Estimates for ideal, clean interfaces

crystal; theory; remark; result
GeTe (110) [Fm-3m] grown on InN (11-20) [P63mc]; surrogate r2SCAN+rVV10; -; work of interfacial separation 1.1 J/m^2
TlSe (100) [I4/mcm] grown on InP (111)B [F-43m]; surrogate r2SCAN+rVV10; -; work of interfacial separation 0.9 J/m^2
Al-ended Ta2AlC (0001)–Cu3Au (111) interface; surrogate r2SCAN+rVV10; this method has passed no lab check, and failed one on pairs that react; work of separation (WoS) 3.3 J/m^2
Fm-3m SnTe(111) on R-3m YOF(0001); surrogate r2SCAN+rVV10; -; work of interfacial separation 0.2 J/m^2